Estimates, from a fitted model

Columns: ML-estimated dielectric constant; ML-estimated enthalpy of formation [eV/atom]; ML-estimated compression modulus [GPa]
Sb0.8As1.2O3 | 9.6 -1.41 21.3
RbZnPO4 | 6.4 -2.47 38.8
Al4O18V6 | 8.3 -2.83 105
Cr2In3N5 | 28.5 -0.35 188
Dy0.14Y0.86MnO3 | 18.3 -3.03 172
KAgMoO4 (Fd-3m) | 7.4 -1.73 45.8
K4Te5O12 | 10.6 -1.51 25.7
C3CuN3O3Rb | 4.48 -0.59 18.5
Ba3EuNb3S12 | 19.2 -1.68 44.6
BLi2O3Rb | 7.2 -2.40 45.7
BaCd3Ge3CS12 | 10.4 -0.73 33.4
Ti0.95Zr0.05O2 | 59 -3.28 197
HoCo0.85Zn0.15TeS6 | 13.3 -0.77 43.7
Au3CoSe6 | 17.0 -0.13 46.0
Cr0.8Al0.2O2 | 11.8 -2.20 121
C0.7O0.3 | 3.62 -0.20 16.7